Surrogate-model predictions

| Formula | Space group | Case | Method | Remark | Result |
|---|---|---|---|---|---|
| zinc-blende InP | F-43m | F on P's site next to Hf on In's site | ML-HSE06 | shallow levels aren't counted | E(0/+1) - E_VBM 1.29 eV |
| monoclinic ZrO2 | P21/c | Ge on Zr's site next to interstitial Li | ML-HSE06 | shallow levels aren't counted | E(−1/+1) - E_VBM 3.55 eV |
| diamond cubic silicon | - | Cl at a substitutional site next to Pt at a substitutional site | ML-estimated HSE06 | shallow levels aren't counted | E(0/+1) - E_VBM 0.84 eV |
| sapphire (aluminum oxide) | - | In substitutional on Al next to a La substitutional on Al | estimated HSE06 | shallow levels aren't counted | E(+1/+2) - E_VBM 0.34 eV |